Crystal & Space group & Method & Result \\
\hline
Mg2 Pd4 S3 Te1 Zr4 & No. 166 & ML-DFT-r2SCAN & V/N 19.1 A^3/atom \\
LaMg3Co4O12 & C2/c & ML-r²SCAN+U & vibrational Helmholtz free energy at 100 K 75.8 meV per atom \\